Estimated by a model fitted to DFT

ML-r2SCAN+rVV10 gives Pbcn CaNb2O6(100) on R-3 CaPtF6(01-12) a work per unit area to separate the interface into two free surfaces of 0.76 J m-2. ML-r2SCAN+rVV10 gives Tl (0001) deposited on Ti-terminated Ti2SC (0001) (remark: this method has passed no lab check, and failed one on pairs that react) a reversible work per unit area to separate the interface into two free surfaces of 2.3 J m-2. ML-r2SCAN+rVV10 gives the BiOBr (001)/CuPN2 (101) interface a work per unit area to separate the interface into two free surfaces of 0.46 J m-2. ML-r2SCAN+rVV10 gives Fd-3m YNi2(111) on P63/mcm Y5Si3(0001) a work per unit area to separate the interface into two free surfaces of 3.21 J m-2. ML-r2SCAN+rVV10 predicts that the TaS2 (0001)/Zr (10-11) interface has a work per unit area to separate the interface into two free surfaces of 4 J m-2. ML-r2SCAN+rVV10 gives the Ti5Se4 (100)/AlF3 (10-14) interface (remark: this method failed a lab check: work of separation) a work per unit area to separate the interface into two free surfaces of 0.97 J m-2. ML-r2SCAN+rVV10 gives the InGaO3 (0001)/Ag2SeO4 (001) interface a work per unit area to separate the interface into two free surfaces of 1.05 J m-2. ML-r2SCAN+rVV10 predicts that Fdd2 Y3Ge5(001) on Pm-3m ZrRu(110) has a work per unit area to separate the interface into two free surfaces of 2.88 J m-2. ML-r2SCAN+rVV10 gives the TiTc (110)/NdPt2 (110) interface a work per unit area to separate the interface into two free surfaces of 3.87 J m-2. ML-r2SCAN+rVV10 gives the Co2MnAl (111)/KBiS2 (11-20) interface (remark: this method failed a lab check: work of separation) a work per unit area to separate the interface into two free surfaces of 1.96 J m-2. ML-r2SCAN+rVV10 predicts that Fd-3m Ge(100) on Fm-3m AgBr(110) has a work per unit area to separate the interface into two free surfaces of 1.17 J m-2. ML-r2SCAN+rVV10 predicts that the InGaO3 (11-20)/BaZrN2 (001) interface has a work per unit area to separate the interface into two free surfaces of 2.02 J m-2. ML-r2SCAN+rVV10 predicts that the MoSi2 (001)/MgSe2 (100) interface (remark: this method failed a lab check: work of separation) has a work per unit area to separate the interface into two free surfaces of 1.12 J m-2. ML-r2SCAN+rVV10 predicts that the HgPo (100)/Rb2TeCl6 (100) interface (remark: this method failed a lab check: work of separation) has a work per unit area to separate the interface into two free surfaces of 0.23 J m-2. ML-r2SCAN+rVV10 gives Rh (001) deposited on rutile-structured TiO2 (100) (remark: this method failed a lab check: a work of adhesion's change between two substrates) a reversible work per unit area to separate the interface into two free surfaces of 1.26 J m-2. ML-r2SCAN+rVV10 predicts that C2/m NbTe2(20-1) on Pnma Ir2Si(001) has a work per unit area to separate the interface into two free surfaces of 1.23 J m-2. ML-r2SCAN+rVV10 gives Pm-3n Nb3Sn(100) on P-43m Cu3NbS4(110) (remark: this method failed a lab check: work of separation) a work per unit area to separate the interface into two free surfaces of 2.21 J m-2. ML-r2SCAN+rVV10 gives the VH2 (111)/Li2Te (111) interface (remark: this method failed a lab check: work of separation) a work per unit area to separate the interface into two free surfaces of 0.41 J m-2. ML-r2SCAN+rVV10 gives the TiAl3 (001)/NbO (100) interface a work per unit area to separate the interface into two free surfaces of 3.7 J m-2. ML-r2SCAN+rVV10 gives the PdTe2 (0001)/Co2AlSi2 (0001) interface a work per unit area to separate the interface into two free surfaces of 1.31 J m-2. ML-r2SCAN+rVV10 predicts that the HfTe2 (0001)/BAs (110) interface (remark: this method failed a lab check: work of separation) has a work per unit area to separate the interface into two free surfaces of 0.33 J m-2. ML-r2SCAN+rVV10 predicts that Nb (110) deposited on WO3 (−101) (remark: this method failed a lab check: a work of adhesion's change between two substrates) has a reversible work per unit area to separate the interface into two free surfaces of 1.88 J m-2. ML-r2SCAN+rVV10 predicts that P-6m2 NbN(10-12) on Fm-3m Pt(100) has a work per unit area to separate the interface into two free surfaces of 5.49 J m-2. ML-r2SCAN+rVV10 gives C2/m TaSb2(10-1) on P63/mmc Sc2O2S(0001) (remark: this method failed a lab check: work of separation) a work per unit area to separate the interface into two free surfaces of 0.25 J m-2.